Neural-network predictions for real and hypothetical materials

When the interface between ZrRuSi and Si (111), with segregated Au is calculated with ML-r²SCAN with HSE06 band edges (remark: this method failed a lab check), the electron barrier is 0.41 eV. When the interface between PdBi2 and ZnO (0001) is calculated with ML-r²SCAN with HSE06 band edges (remark: this method failed a lab check), the electron barrier is -0.48 eV. We ran ML-r²SCAN with HSE06 band edges on the interface between PtSb and Si (111), with segregated P (remark: this method failed a lab check) and found that its electron barrier is 0.48 eV. We ran ML-r²SCAN with HSE06 band edges on the interface between ScRh3 and Ga2AsP (001) (remark: this method failed a lab check) and found that its electron barrier is 0.90 eV. We ran ML-r²SCAN with HSE06 band edges on the interface between Pt3Ga and AlN (000-1) (remark: this method failed a lab check) and found that its electron barrier is 3.36 eV. We ran ML-r²SCAN with HSE06 band edges on Mo3Si on GaN(0001) (remark: this method failed a lab check) and found that its electron barrier is 0.92 eV. We ran ML-r²SCAN with HSE06 band edges on the interface between Ni3Si and ZnO (000-1) (remark: this method failed a lab check) and found that its electron barrier is -0.21 eV. We ran ML-r²SCAN with HSE06 band edges on the interface between TiB2 and AlGaN2 (000-1) (remark: this method failed a lab check) and found that its electron barrier is 0.88 eV. When VIr3 on c-BN(110) is calculated with ML-r²SCAN with HSE06 band edges (remark: this method failed a lab check), the electron barrier is 3.26 eV. When the interface between ZrIr2 and AlN (0001) is calculated with ML-r²SCAN with HSE06 band edges (remark: this method failed a lab check), the electron barrier is 3.06 eV. When the interface between CuAl2 and InAs (110) is calculated with ML-r²SCAN with HSE06 band edges (remark: this method failed a lab check), the electron barrier is -0.50 eV. We ran ML-r²SCAN with HSE06 band edges on the interface between Cu3Se2 and GaP (100) (remark: this method failed a lab check) and found that its electron barrier is 1.37 eV. We ran ML-r²SCAN with HSE06 band edges on the interface between Mo3Ge and ZnO (10-10) (remark: this method failed a lab check) and found that its electron barrier is -0.02 eV. We ran ML-r²SCAN with HSE06 band edges on the interface between VB and GaSb (100) (remark: this method failed a lab check) and found that its electron barrier is 0.42 eV. We ran ML-r²SCAN with HSE06 band edges on CoSn2 on AlGaN2(000-1) (remark: this method failed a lab check) and found that its electron barrier is 2.51 eV. We ran ML-r²SCAN with HSE06 band edges on MoP on GaN(000-1) (remark: this method failed a lab check) and found that its electron barrier is -0.13 eV. When the interface between Ni2P and ZnS (001) is calculated with ML-r²SCAN with HSE06 band edges (remark: this method failed a lab check), the electron barrier is 1.53 eV. We ran ML-r²SCAN with HSE06 band edges on TaCr2 on Si(111), with segregated Cl (remark: this method failed a lab check) and found that its electron barrier is 0.45 eV. When the interface between MoIr3 and AlN (10-10) is calculated with ML-r²SCAN with HSE06 band edges (remark: this method failed a lab check), the electron barrier is 3.06 eV. We ran ML-r²SCAN with HSE06 band edges on the interface between ZrNi2Si2 and CdSe (000-1) (remark: this method failed a lab check) and found that its electron barrier is 0.16 eV. We ran ML-r²SCAN with HSE06 band edges on the interface between LaPt2 and diamond (111) (remark: this method failed a lab check) and found that its electron barrier is 4.03 eV. When the interface between RuGa and AlGaN2 (0001) is calculated with ML-r²SCAN with HSE06 band edges (remark: this method failed a lab check), the electron barrier is 1.77 eV. We ran ML-r²SCAN with HSE06 band edges on the interface between Rh2Sb and InGaAs2 (110) (remark: this method failed a lab check) and found that its electron barrier is 0.00 eV. We ran ML-r²SCAN with HSE06 band edges on the interface between CuTe and ZnSe (001) (remark: this method failed a lab check) and found that its electron barrier is 1.56 eV. When ZrNi3 on β-Ga2O3(100) is calculated with ML-r²SCAN with HSE06 band edges (remark: this method failed a lab check), the electron barrier is 0.23 eV. We ran ML-r²SCAN with HSE06 band edges on Ti2Pd on β-Ga2O3(-201) (remark: this method failed a lab check) and found that its electron barrier is -0.32 eV. When the interface between ZrZn and ZnO (000-1) is calculated with ML-r²SCAN with HSE06 band edges (remark: this method failed a lab check), the electron barrier is 0.04 eV. When NbIr on CdZnTe2(001) is calculated with ML-r²SCAN with HSE06 band edges (remark: this method failed a lab check), the electron barrier is 0.82 eV. We ran ML-r²SCAN with HSE06 band edges on ScRu on F-terminated diamond(111) (remark: this method failed a lab check) and found that its electron barrier is 0.92 eV. When the interface between TaRh3 and AlN (0001) is calculated with ML-r²SCAN with HSE06 band edges (remark: this method failed a lab check), the electron barrier is 3.25 eV. We ran ML-r²SCAN with HSE06 band edges on Zr3In on InAs(001) (remark: this method failed a lab check) and found that its electron barrier is -0.49 eV. We ran ML-r²SCAN with HSE06 band edges on the interface between ZrNi3 and AlGaN2 (000-1) (remark: this method failed a lab check) and found that its electron barrier is 2.02 eV.